According to ML-r2SCAN, quasi-harmonic to first order, SrCu3Pd4O12 in R3m has a r2SCAN-calculated average linear thermal expansivity at room temperature of 6.5 10⁻⁶/K.
According to ML-r2SCAN with HSE06 band edges, a LaGa2 contact to diamond(100) (remark: this method failed a lab check) has an n-type Schottky barrier of 4.24 eV.